compound, functional, remark, modulus of elasticity in tension [GPa]
Fe₅₇B₃₇C₆ glass, ML-r2SCAN, a learned potential made the glass; the modulus is about 15% above a fully relaxed glass's, 230